Compound	Space group	Functional	Lowest principal unscreened plasma frequency [eV]
Co4Ga10TaK	Pc	ML-DFT (r2SCAN)	1.09
Zn2Au3Ca3	Cmcm	ML-DFT (r2SCAN)	3.01
Nb4Mn16Ti9Si3	Pmmm	ML-DFT (r2SCAN)	1.37
Ni6Mg7Ca2Ge6	Pm	ML-DFT (r2SCAN)	1.92
In4ZnPd2	R-3m	ML-DFT (r2SCAN)	5.66
Sc2Pd12B7	P-3	ML-DFT (r2SCAN)	2.43
Au5Rh2Cu5	Fmm2	ML-DFT (r2SCAN)	4.19
NiCoZr4	I422	ML-DFT (r2SCAN)	2.55
Sc3Mg2Rh	Cmmm	ML-DFT (r2SCAN)	2.24
SnTi2ScGeC	P-6m2	ML-DFT (r2SCAN)	2.11
Au3RhMo4Ni24	P1	ML-DFT (r2SCAN)	1.80
Ba5Ca4Y3Pt	Cm	ML-DFT (r2SCAN)	1.18
Sc14V6Si7Ni14Au	Pm	ML-DFT (r2SCAN)	1.00
Y2RuAuCo6	P3m1	ML-DFT (r2SCAN)	2.47
Pt2Pd3Rh	P4/mmm	ML-DFT (r2SCAN)	5.78
WSn2Sc4	R-3m	ML-DFT (r2SCAN)	1.80